Estimates, from a fitted model

ML-estimated band gap energy [eV]
K0.96Rb0.04TeO3, 2.21
CsNbMoO6, 3.27
monoclinic As0.4Sb0.6S (space group P21/c), 1.52
K0.05Li1.95MnO3, 2.02
Rb4PbI6, 3.24
Cs2PdSe10, 1.43
ZrAgSe2, 0.84
KBa2Ag3S5, 1.55